- Cd3CuBe4 (Im-3m): ML-DFT (r2SCAN) ρ(300 K) 7.4 μΩ·cm